Surrogate-model predictions

Calculations on interstitial Co next to interstitial Li in diamond cubic Si (Fd-3m) with ML-estimated HSE06 yield a binding energy of the pair in charge state 0 of 0.27 eV.
With surrogate HSE06, we obtain for Ba on Zr's site next to interstitial N in monoclinic ZrO2 (remark: shallow levels aren't counted) a transition level below conduction band (+1/0) of 3.66 eV.
Calculations on the 1NN complex of substitutional Cl on the O site with the Te_O substitutional defect in wurtzite ZnO with ML-HSE06 yield a binding energy with the Fermi level at mid-gap of 0.01 eV.
With ML-predicted HSE06, we obtain for substitutional silicon on the hafnium sublattice beside substitutional boron on the hafnium sublattice in monoclinic HfO2 (P21/c) (remark: shallow levels aren't counted) a transition level above valence band (+2/+1) of 0.5 eV.
With estimated HSE06, we obtain for La substituting for Al next to one N atom in an interstitial position in wurtzite AlN (P63mc) (remark: shallow levels aren't counted) an energy of the +2/+1 transition above the valence band top of 0.7 eV.
With surrogate HSE06, we obtain for a complex of the Mg-on-Ge substitution and the Bi-on-Ge substitution at nearest-neighbour separation in diamond-cubic Ge (Fd-3m) a binding energy (positive if they attract) (Bi_Ge(+1) + Mg_Ge(-2) → Bi_Ge–Mg_Ge(-1)) of 0.83 eV.
With surrogate HSE06, we obtain for the nearest-neighbour configuration of the V_O defect and Be occupying one Sn site in rutile SnO2 (remark: shallow levels aren't counted) a (+2/+1) level measured from the valence band maximum of 0.41 eV.
Calculations on B migration by the interstitial mechanism in CdTe (F-43m) (zinc-blende, charge -1) with ML-predicted HSE06 yield a migration barrier of 0.86 eV.
With estimated HSE06, we obtain for Zr substituting for Ga paired with a C atom at an interstitial site in wurtzite GaN a charge-conserving binding energy for Zr_Ga(+1) + C_i(0) → Zr_Ga–C_i(+1) of 0.54 eV.
With estimated HSE06, we obtain for the nearest-neighbour configuration of the P-on-Si substitution and a single I atom replacing O in α-quartz SiO2 (remark: shallow levels aren't counted) a transition level below conduction band (0/-1) of 0.24 eV.
With ML-HSE06, we obtain for C on Se's site next to interstitial Cl in zinc-blende ZnSe a Fermi-level-dependent binding energy at the valence band's top of 1.18 eV.
With ML-predicted HSE06, we obtain for the 1NN complex of the B_Si substitutional defect with In at a site normally held by Hf in zircon-type HfSiO4 (remark: shallow levels aren't counted) a transition level above valence band (-1/-2) of 1.69 eV.
Calculations on the La_Al-Cr_i pair in theta-Al2O3 (C2/m) with ML-predicted HSE06 (remark: shallow levels aren't counted) yield a transition level below conduction band (0/-1) of 0.37 eV.
With estimated HSE06, we obtain for As at a site normally held by O and the Cu-on-Y substitution on neighbouring sites in cubic Y2O3 (Ia-3) a binding energy (positive if they attract) (between neutral defects) of 3.73 eV.
Calculations on Ni at an interstitial site and the H interstitial side by side in bixbyite In2O3 with estimated HSE06 yield a binding energy for E_F pinned at mid-gap of -0.62 eV.
With ML-HSE06, we obtain for As on N's site next to Nb on B's site in bulk hexagonal BN (remark: shallow levels aren't counted) a (+1/0) level measured from the valence band maximum of 2.79 eV.
Calculations on beryllium on the carbon site paired with vanadium on the carbon site in 4H-SiC with ML-predicted hybrid DFT (HSE06) yield a binding energy of the complex (Fermi level at the conduction band minimum, positive means attraction) of 0 eV.
With ML-estimated HSE06, we obtain for P on the O site next to Y substituting for Zr in Hf0.5Zr0.5O2 in hafnia's polar orthorhombic form, with Hf and Zr in alternate (001) planes a binding energy of the neutral pair of 2.52 eV.
With ML-predicted r2SCAN, we obtain for mobile interstitial Hf carrying total charge +4 in LaAlO3 (rhombohedral) a long-range migration barrier of 2.76 eV.
With ML-estimated HSE06, we obtain for the Al_Cu-H_i pair in cuprite Cu2O a pair binding energy at total charge +1 of 0.82 eV.
With ML-HSE06, we obtain for the Ba_Ga-Mg_Ga complex in InGaZnO4 (P2/m) (an ordered alloy) (remark: shallow levels aren't counted) a transition level for +2/+1 relative to the VBM of 0.02 eV.
With ML-HSE06, we obtain for Nb atom at an interstitial site, q = +5 in zircon, ZrSiO4 a migration energy of 1.09 eV.
Calculations on substitutional Al on the La site in the first coordination shell of substitutional B on the La site in A-La2O3 with surrogate HSE06 yield a stabilization energy of the pair in Al_La(+1) + B_La(+2) → Al_La–B_La(+3) of 0.45 eV.
With surrogate HSE06, we obtain for a nearest-neighbor pair of zinc replacing a germanium atom and silicon in place of one germanium atom in rutile GeO2 (P42/mnm) (remark: shallow levels aren't counted) a thermodynamic charge transition level (-1/-2) from the valence band of 1.33 eV.